Estimates for ideal, clean interfaces

Formula & Method & Separation work [J m-2] \\
\hline
F-43m GaP(110) on F-43m TmNiSb(110) & estimated r²SCAN+rVV10 & 1.58 \\
Pm$\bar{3}$m FeCo(110)/Cmcm ZrSi$_{2}$(010) & estimated r²SCAN+rVV10 & 4.65 \\